Surrogate-model predictions

With ML-predicted r²SCAN+rVV10, we obtain for rhombohedral AgScO2(01-12) with a tetragonal tin(100) overlayer (remark: this method failed a lab check: work of separation) a work per unit area to separate the interface into two free surfaces of 0.74 J/m2.
Calculations on scheelite-type CaZnF4(101) with a hexagonal tantalum disilicide (10-10) overlayer with ML-predicted r²SCAN+rVV10 (remark: this method failed a lab check: work of separation) yield a work per unit area to separate the interface into two free surfaces of 1.68 J/m2.
Calculations on the interface between Pt3Sn(111) and osmium dioxide (101) with ML-predicted r²SCAN+rVV10 (remark: this method has passed no lab check, and failed one on pairs that react) yield a reversible work per unit area to separate the interface into two free surfaces of 1.93 J/m2.
Calculations on P63/mmc Ti2AlC(0001) on P6222 TaGe2(10-11) with ML-predicted r²SCAN+rVV10 yield a work per unit area to separate the interface into two free surfaces of 3.99 J/m2.
Calculations on chalcopyrite copper indium telluride (001) with an orthorhombic Y3Ge5(001) overlayer with ML-predicted r²SCAN+rVV10 (remark: this method failed a lab check: work of separation) yield a work per unit area to separate the interface into two free surfaces of 1.33 J/m2.
With ML-predicted r²SCAN+rVV10, we obtain for tetragonal magnesium fluoride (100) with an orthorhombic Si2CN4(100) overlayer a work per unit area to separate the interface into two free surfaces of 1.41 J/m2.
With ML-predicted r²SCAN+rVV10, we obtain for orthorhombic copper diselenide (001) with a tetragonal yttrium disilicide (103) overlayer a work per unit area to separate the interface into two free surfaces of 1.42 J/m2.
Calculations on 3C-Ag(110) with a hexagonal aluminum diboride (10-12) overlayer with ML-predicted r²SCAN+rVV10 yield a work per unit area to separate the interface into two free surfaces of 1.98 J/m2.
Calculations on tetragonal Nb3Si(100) with a CsCl-type ErMg(100) overlayer with ML-predicted r²SCAN+rVV10 yield a work per unit area to separate the interface into two free surfaces of 3.28 J/m2.
Calculations on the interface between thallium(0001) and zirconium disilicide (001) with ML-predicted r²SCAN+rVV10 (remark: this method has passed no lab check, and failed one on pairs that react) yield a reversible work per unit area to separate the interface into two free surfaces of 1.23 J/m2.
Calculations on tetragonal zinc diphosphide (001) with a cubic hafnium dodecaboride (100) overlayer with ML-predicted r²SCAN+rVV10 (remark: this method failed a lab check: work of separation) yield a work per unit area to separate the interface into two free surfaces of 2.54 J/m2.
With ML-predicted r²SCAN+rVV10, we obtain for the interface between titanium aluminide (101) and yttrium phosphate (100) (remark: this method failed a lab check: a work of adhesion's change between two substrates) a reversible work per unit area to separate the interface into two free surfaces of 0.98 J/m2.
Calculations on Pnma BeAl2O4(100) on R-3m Th3N4(0001) with ML-predicted r²SCAN+rVV10 yield a work per unit area to separate the interface into two free surfaces of 2.23 J/m2.
Calculations on cubic zinc selenide (110) with a tetragonal TaRu(101) overlayer with ML-predicted r²SCAN+rVV10 (remark: this method failed a lab check: work of separation) yield a work per unit area to separate the interface into two free surfaces of 1.89 J/m2.
Calculations on cubic gallium antimonide (110) with a tetragonal molybdenum monoboride (001) overlayer with ML-predicted r²SCAN+rVV10 (remark: this method failed a lab check: work of separation) yield a work per unit area to separate the interface into two free surfaces of 1.59 J/m2.
With ML-predicted r²SCAN+rVV10, we obtain for B35 CoSn(0001) with a cubic hafnium dodecaboride (111) overlayer a work per unit area to separate the interface into two free surfaces of 5.45 J/m2.
Calculations on cubic HfRu(111) with a cubic scandium monoselenide (100) overlayer with ML-predicted r²SCAN+rVV10 yield a work per unit area to separate the interface into two free surfaces of 2.81 J/m2.
With ML-predicted r²SCAN+rVV10, we obtain for trigonal Ti3O(0001) with a tetragonal SrGa4(112) overlayer a work per unit area to separate the interface into two free surfaces of 2.76 J/m2.
With ML-predicted r²SCAN+rVV10, we obtain for face-centered cubic platinum(110) with a cubic scandium trialuminide (100) overlayer a work per unit area to separate the interface into two free surfaces of 5.23 J/m2.
With ML-predicted r²SCAN+rVV10, we obtain for Rh(111) on MoN(0001) (δ-MoN structure) (remark: this method has passed no lab check, and failed one on pairs that react) a reversible work per unit area to separate the interface into two free surfaces of 3.53 J/m2.
Calculations on the interface between sodium(110) and diamond-type carbon(111) with ML-predicted r²SCAN+rVV10 (remark: this method failed its lab check) yield a reversible work per unit area to separate the interface into two free surfaces of 0.88 J/m2.
Calculations on the interface between cobalt aluminide (110) and Ta-terminated ditantalum nitride (0001) with ML-predicted r²SCAN+rVV10 (remark: this method has passed no lab check, and failed one on pairs that react) yield a reversible work per unit area to separate the interface into two free surfaces of 5.04 J/m2.
With ML-predicted r²SCAN+rVV10, we obtain for Immm Rb2PtS2(001) on P-421m AgYTe2(001) a work per unit area to separate the interface into two free surfaces of 0.38 J/m2.
Calculations on cubic ZrIr3(110) with a monoclinic tantalum triselenide (001) overlayer with ML-predicted r²SCAN+rVV10 yield a work per unit area to separate the interface into two free surfaces of 2.43 J/m2.